A machine-learned model estimated all of the following values to approximate the stated functional; they are not calculations or measurements. Some random noise has been added.

In the case of 4H-SiC with a single Cl atom replacing C sitting right next to Ga on the Si sublattice, the neutral-state binding energy from ML-predicted HSE06 is 4.1 eV.
For cubic BN with the S-on-N substitution sitting right next to Hf on the B sublattice, ML-predicted HSE06 gives the neutral-pair binding energy as -0.2 eV.
Within ML-predicted HSE06, the pair binding strength (energy by which the neutral pair lies below its separate neutral constituents) for SiGe, ordered as zinc blende (the real alloy is random) with substitutional C on the Ge site sitting right next to the Ru_i defect comes to 0.8 eV.
Result for the Si2B2V complex in germanium, ML-predicted HSE06 level, total binding energy (neutral cluster relative to all its separate neutral parts, positive if bound): 0.0 eV.
For an interstitial Ta atom at the interface between W5Si3 (W5Si3 type) and Si(111) (remark: an idealized interface), ML-predicted r2SCAN gives the segregation energy (negative when the best interface site is more stable than a site inside the semiconductor) as about -3.28 eV.
Next is the Mn interstitial adjacent to Al occupying one Si site in SiGe, ordered as zinc blende (the real alloy is random), where ML-predicted HSE06 puts the binding energy (drop in energy from two distant neutral defects to one neutral pair) at 1.3 eV.
The value we adopt for the ML-predicted r2SCAN segregation energy (final minus initial energy as the dopant leaves the semiconductor interior for the best interface site) of Se occupying one Si site located at the Si(110)/TiB boundary (remark: an idealized interface) is -2.8 eV.
For the segregation energy per dopant atom of the Gd (hcp)/SiGe(001) heterointerface hosting interstitial Cr (remark: an idealized interface), ML-predicted r2SCAN yields -3.8 eV.
The ML-predicted HSE06 number for the neutral complex binding energy of the nearest-neighbour pair of Au on the Zn sublattice and the As_S substitutional defect in ZnS (F-43m) is 1.1 eV.
